{"formula": "Sn5O7", "sg": "P21/m", "xc": "ML-r²SCAN", "clamped-ion permittivity ε∞ computed with the r2SCAN functional": 5.43}
{"formula": "SiGe (001) covered by Cd", "xc": "ML-r2SCAN with HSE06 band edges", "remark": "this method failed a lab check", "Ec − EF at the interface [eV]": 0.88}
{"formula": "Ca0.5Pb0.5Zr0.25Hf0.75O3/SrSnO3 on KTa0.5Sb0.5O3(001)", "xc": "an ML model of a dielectric-dependent hybrid + SOC", "remark": "this method failed a lab check", "conduction band offset of the second layer with respect to the first layer [eV]": -1.70}
{"formula": "3C-SiC (001) covered by Sc5Si3", "xc": "ML-r2SCAN with HSE06 band edges", "remark": "this method failed a lab check", "Ec − EF at the interface [eV]": 0.25}
{"formula": "Pb3Tc deposited on amorphous HfSiO4, with 4.5 O/nm² at the interface", "xc": "ML-r²SCAN", "remark": "a learned potential made the glass", "work of separation W_sep without relaxation [J/m2]": 1.22}
{"formula": "Mg2Ag2V", "sg": "C2/c", "xc": "ML-r²SCAN", "ħω_p [eV]": 3.00}
{"formula": "Hf2Co3Mn", "sg": "R-3m, #166", "xc": "ML-r²SCAN", "ħω_p [eV]": 3.35}
{"formula": "Cu (111) bonded to corundum-type In2O3 (0001)", "xc": "ML-r2SCAN+rVV10 with HSE06 band edges", "Ec − EF at the interface [eV]": -0.05}
{"formula": "Hf6HgSi3Ge", "sg": "P-4m2", "xc": "ML-r²SCAN", "bulk modulus K [GPa]": 139}
{"formula": "TlPrP2Se6", "sg": "P21/c", "xc": "ML-r2SCAN+rVV10", "remark": "4f levels left out", "estimated energy band gap [eV]": 1.93}
{"formula": "Al3GeP2", "sg": "I-4m2, #119", "xc": "ML-r²SCAN", "bulk modulus K [GPa]": 79}
{"formula": "SrAl5FePd4", "sg": "Pm, #6", "xc": "ML-r²SCAN", "estimated energy band gap [eV]": 0.00}
{"formula": "Rh3Cd2", "sg": "P4/m", "case": "(121) surface", "xc": "ML-RPBE", "DFT (RPBE) adsorption energy for H* [eV]": -0.50}
{"formula": "Rb6Ba4Cu12Se13", "sg": "Im-3", "xc": "ML-r2SCAN+rVV10", "κL (avg., isotopically pure, 300 K, r2SCAN-BTE) [W/mK]": 0.52}
{"formula": "Ba2SnSiAs4", "sg": "I-4, #82", "xc": "ML-GW (G₀W₀@HSE06)", "estimated energy band gap [eV]": 1.52}
{"formula": "SrBeSi5", "sg": "P21/c, #14", "xc": "ML-r²SCAN", "estimated energy band gap [eV]": 0.00}
{"formula": "ScAl3 on AlAs(001)", "xc": "ML-r²SCAN", "γ_int [J/m2]": 0.70}
{"formula": "a-GeSiTeSe (atomic ratio Ge:Si:Te:Se = 32:17:13:38)", "xc": "ML-r2SCAN+D3", "remark": "a learned potential made the glass", "estimated gap without tail states [eV]": 1.43}
{"formula": "amorphous Si78Fe22 oxynitride with 41% N", "xc": "ML-r2SCAN+rVV10", "remark": "a learned potential made the glass", "ΔE_form [eV per atom]": -1.95}
{"formula": "a-SiSbTeS (atomic ratio Si:Sb:Te:S = 8:51:13:28)", "xc": "ML-r2SCAN+rVV10", "remark": "a learned potential made the glass", "ΔE_form [eV per atom]": -0.14}
{"formula": "Ca2MgSe3", "sg": "Immm", "xc": "ML-r²SCAN", "hole effective mass mp* [m_0]": 0.79}
{"formula": "1L BiOCl supported on AuIn2 (111)", "xc": "ML-r2SCAN+rVV10", "ideal work of separation (unrelaxed) [J/m2]": 0.27}
{"formula": "C12H24Br2FeF24O6", "sg": "P-1, #2", "xc": "ML-r2SCAN+rVV10", "bulk modulus K [GPa]": 13.0}
{"formula": "(20-1)-oriented La2Pt2Zn3 surface", "sg": "C2/m, #12", "xc": "ML-RPBE", "DFT (RPBE) adsorption energy for H* [eV]": -0.28}
{"formula": "(100)-oriented Li2CuO2 surface", "sg": "C2/m, #12", "case": "from the bulk band edges", "xc": "ML-HSE06", "valence band maximum below the vacuum level [eV]": 5.15}
{"formula": "Ba3SnO", "sg": "Pnma, #62", "xc": "ML-r2SCAN+rVV10", "remark": "without LO-TO splitting", "ω_max(Γ) [1/cm]": 290}
{"formula": "Mg3Zr21Sc7Zn", "sg": "I-4m2, #119", "xc": "ML-r²SCAN", "formation energy per atom [eV per atom]": 0.02}
{"formula": "ordered Ba0.5Sr2.5As2", "sg": "C2/m, #12", "xc": "ML-r2SCAN+rVV10", "formation energy per atom [eV per atom]": -1.24}
{"formula": "La4RuPt3", "sg": "R-3m, #166", "xc": "ML-r²SCAN", "formation energy per atom [eV per atom]": -0.93}
{"formula": "Ca0.5Pb0.5TiO3/KNb0.25Sb0.75O3 heterojunction (substrate: LaAlO3(001))", "xc": "an ML model of a dielectric-dependent hybrid + SOC", "remark": "this method failed a lab check", "conduction band offset of the second layer with respect to the first layer [eV]": -0.37}
{"formula": "TaNbMo3", "sg": "C2/m, #12", "xc": "ML-r²SCAN", "formation energy per atom [eV per atom]": -0.10}
{"formula": "amorphous B0.8Sc0.2O1.5 deposited on InSb", "xc": "ML-r2SCAN with hybrid band edges", "remark": "a learned potential made the glass; this method failed a lab check", "CBO (insulator relative to the semiconductor) [eV]": 4.69}